{"compound": "hexagonal Tl(0001) grown on tetragonal ScVO₄(101)", "method": "ML-r2SCAN+rVV10", "remark": "this method failed a lab check", "work of separation [J/m²]": 0.50}
{"compound": "C₄H₁₀N₄S₂", "space_group": "P2₁/c, No. 14", "method": "ML-HSE06 hybrid DFT", "predicted band gap [eV]": 4.95}